Machine-learning estimates, not calculations

Pm-3m FeNi3(100) on Pnma TiSi(210) by ML-predicted r²SCAN+rVV10 => interface separation energy 4.82 J m⁻²
tetragonal InGaP2 (100) [zincblende (110)] on top of tetragonal tin dioxide (101) by ML-predicted r²SCAN+rVV10 => interface separation energy 1.21 J m⁻²
cubic copper (100) on top of rhombohedral lithium tantalate (11-20) by ML-predicted r²SCAN+rVV10 (remark: this method failed a lab check: work of separation) => interface separation energy 1.01 J m⁻²
cubic diiridium phosphide (111) on top of tetragonal Ti5Se4 (110) by ML-predicted r²SCAN+rVV10 => interface separation energy 2.06 J m⁻²
hexagonal Hf3Al3C5 (0001) on top of trigonal palladium ditelluride (0001) by ML-predicted r²SCAN+rVV10 => interface separation energy 1.86 J m⁻²
trigonal ditantalum nitride (10-10) on top of hexagonal ruthenium (10-10) by ML-predicted r²SCAN+rVV10 => interface separation energy 4.96 J m⁻²
orthorhombic copper germanide (001) on top of tetragonal lanthanum oxyfluoride (001) by ML-predicted r²SCAN+rVV10 (remark: this method failed a lab check: work of separation) => interface separation energy 0.74 J m⁻²
trigonal CaCd2P2 (10-11) on top of rhombohedral RbHoSe2 (10-11) by ML-predicted r²SCAN+rVV10 => interface separation energy 0.58 J m⁻²